Learned estimates of DFT results for known or invented materials:

Formula; Symmetry; Case; Theory; Remark; Result
(Zr,Y)Ox-inserted amorphous SiO2/HfO2 (inserted cations: 75% Zr, 25% Y); -; -; ML-r²SCAN; "a learned potential made the glass; this method failed a lab check; the HfO2 is largely crystalline"; shift in threshold voltage -0.152 V
cubic Mo2OGa3; P4132; -; ML-r²SCAN; -; ΔEf -0.44 eV per atom
rhombohedral Fe13Cu2Si4; R-3m; (0001) surface plane; ML-RPBE; -; ΔE_N (RPBE) -0.21 eV
tetragonal Zr2Ge; I4/mcm; V_Zr^{×} center, Zr-rich; ML-r²SCAN; -; ΔEf 3.92 eV
tetragonal AgCuAl2Te4; I-42m; C_Te center; ML-DD-RSH-CAM; further charges may be stable; acceptor level (0/−) above Ev 0.18 eV
orthorhombic Sr2GaAlSe5; Cmc21; Fe_Ga center; ML-r²SCAN+rVV10 with HSE06 band edges; further charges may be stable; acceptor level (0/−) above Ev 1.38 eV
cubic RbI(100)/cation-ordered rock-salt Li3NbO4(110); -; -; ML-r²SCAN+rVV10 with HSE06 band edges; -; ΔEv (RbI relative to Li3NbO4) 1.20 eV
dolomite-type MgSn(BO3)2; -; Au_Sn center, under the most favorable growth conditions for the defect; ML-r²SCAN with HSE06 band edges; further charges may be stable; defect formation energy at mid-gap 2.58 eV
BiPt3In6; Pmmn; (011) surface; ML-r²SCAN; -; work function Φ 4.15 eV
rhombohedral GdThB2Ir6; R3; -; ML-r²SCAN+rVV10; -; modulus of rigidity (G) 75 GPa
amorphous W0.72P0.18Ti0.06B0.04Ox; -; -; ML-r²SCAN+rVV10; a learned potential made the glass; density ρ 4.75 g/cm^3
ScY/amorphous SiO2; -; -; ML-r²SCAN; "a learned potential made the glass; this method failed a lab check"; Φm,eff 3.23 eV